ML estimates for materials that may not exist

| formula | space group | case | functional | remark | result |
|---|---|---|---|---|---|
| amorphous Ta52Si25Y13Ti10 oxide | - | - | an ML model of a learned potential | - | mass density (ρ) 5.35 g/cm³ |
| CdSiAsP | Cc, no. 9 | Sn substitutional on P (Sn<sub>P</sub>) | ML-r2SCAN with HSE06 band edges | further charges may be stable | (-/0) defect level above the top of the valence band 0.78 eV |
| RuGe (ruthenium germanide) | P2<sub>1</sub>3, no. 198 | Al substitutional on Ge (Al<sub>Ge</sub>) | ML-HSE | further charges may be stable | (-/0) defect level above the top of the valence band 0.01 eV |
| barium vanadium trisulfide | Pnma, no. 62 | - | ML-r²SCAN | - | electron effective mass m* 3.8 m_0 |
| CaPoWO6 | P312 | at 300 K | ML-r²SCAN | - | isotope-pure lattice thermal conductivity (LTC) 2.07 W/(m K) |
| Ba-Ir-In compound BaIr<sub>2</sub>In<sub>3</sub> | P6/mmm, no. 191 | - | ML-r2SCAN+rVV10 | - | free-carrier plasma frequency 4.15 eV |
| hexagonal GaN(10-10) covered by cubic La<sub>2</sub>O<sub>3</sub>(110) | - | - | ML-r2SCAN+rVV10 with HSE06 band edges | - | valence band discontinuity ΔE<sub>v</sub> (positive if higher in La<sub>2</sub>O<sub>3</sub>) -0.95 eV |
| GeIrSe | P2<sub>1</sub>, no. 4 | F substitutional on Se (F<sub>Se</sub>) | ML-r2SCAN with HSE06 band edges | further charges may be stable | (0/+) defect level above the top of the valence band 0.55 eV |
| La7Zr3TlO17 | R-3m | (10-14) surface | ML-GGA-PBEsol | - | E<sub>vac</sub> − E<sub>VBM</sub> 4.58 eV |
| V6Si2Tc4Pd | P1 | - | ML-r²SCAN | - | enthalpy of formation -0.47 eV per atom |
| Rh(001)/corundum-type Al<sub>2</sub>O<sub>3</sub>(01−12) | - | - | ML-r2SCAN+rVV10 with HSE06 band edges | - | electron Schottky barrier 4.49 eV |
| magnesium dibromide | Ibam, no. 72 | - | ML-r2SCAN+rVV10 | - | B<sub>0</sub> 13.1 GPa |
| cubic HfC(100)/tetragonal BaSrTi<sub>2</sub>O<sub>6</sub>(100) [perovskite (110)] contact | - | - | ML-r2SCAN+rVV10 with HSE06 band edges | this method failed a lab check | electron Schottky barrier 0.18 eV |
| CsAgPuCl<sub>6</sub> (cesium silver plutonium chloride) | P-31c, no. 163 | - | ML-r2SCAN+U | - | enthalpy of formation -1.85 eV per atom |
| ScSb/Si(111) stack | - | - | ML-r2SCAN with HSE06 band edges | this method failed a lab check | electron Schottky barrier 0.29 eV |
| orthorhombic YSi(001)/orthorhombic BaPdS<sub>2</sub>(010) contact | - | - | ML-r2SCAN+rVV10 with HSE06 band edges | this method failed a lab check | electron Schottky barrier -0.02 eV |
| bilayer BiTe2 | - | - | ML-r2SCAN+rVV10 | this method failed a lab check | reversible work of separation per unit interface area 0.355 J/m2 |
| CoAl(110)/LiTaO<sub>3</sub>(10−10) | - | - | ML-r2SCAN+rVV10 with HSE06 band edges | - | electron Schottky barrier 1.23 eV |
| ZrPt<sub>3</sub>/β-Ga<sub>2</sub>O<sub>3</sub>(010) stack | - | - | ML-r2SCAN with HSE06 band edges | this method failed a lab check | electron Schottky barrier 0.51 eV |
| Ir<sub>3</sub>CoFeIn<sub>4</sub>Ti<sub>2</sub> | R3m, no. 160 | - | ML-HSE | - | predicted bandgap energy 0.00 eV |
| Ga<sub>2</sub>SbAs | I-42d, no. 122 | neutral Ga vacancy (V<sub>Ga</sub>), Ga-rich | ML-r2SCAN+rVV10 | - | energy of formation 2.68 eV |
| Yb-Ag compound Yb<sub>2</sub>Ag<sub>7</sub> | Cmcm, no. 63 | (010) slab | ML-r²SCAN | - | surface energy γ 0.93 J/m2 |
| Zr<sub>3</sub>O (zirconium oxide) | R-3c, no. 167 | (11-23) slab | ML-GGA-PBEsol | - | work function 3.74 eV |
| Cu2ZnGeTe4 | I-42m | - | ML-r²SCAN | without LO-TO splitting | highest phonon wavenumber at q = 0 (without LO–TO splitting) 225 cm^-1 |
| YB<sub>2</sub>C | Pbam, no. 55 | (121) slab | ML-r²SCAN | - | work function 3.04 eV |
| Pd4H3 | R-3m | (0001) surface | ML-r2SCAN+rVV10 | - | work function 5.37 eV |
| Hf6GaBi2As3S6 | P-4m2 | - | ML-r²SCAN | - | enthalpy of formation -1.24 eV per atom |
| Fe<sub>3</sub>TiAs<sub>4</sub>O<sub>13</sub> | Cm, no. 8 | - | ML-r2SCAN+U | without LO-TO splitting | highest phonon wavenumber at q = 0 (without LO–TO splitting) 861 cm^-1 |
| amorphous SiO<sub>2</sub>–Be interface | - | - | ML-r²SCAN | a learned potential made the glass; this method failed a lab check | Φ<sub>m</sub>,eff 3.82 eV |
| Ra<sub>2</sub>MgWO<sub>6</sub> (radium magnesium tungsten oxide) | P-4m2, no. 115 | - | ML-DD-r2SCANH with spin-orbit coupling | - | predicted bandgap energy 5.03 eV |
| melt-quenched amorphous La<sub>0.36</sub>Zr<sub>0.33</sub>Al<sub>0.19</sub>Nb<sub>0.12</sub>O<sub>1.78</sub> | - | - | ML-r²SCAN | a learned potential made the glass | dielectric constant κ (static) 21.5 |
| WZr<sub>4</sub>N<sub>4</sub> (tungsten zirconium nitride) | I4/m, no. 87 | (001) slab | ML-RPBE | - | hydrogen adsorption energy calculated with the RPBE functional -0.54 eV |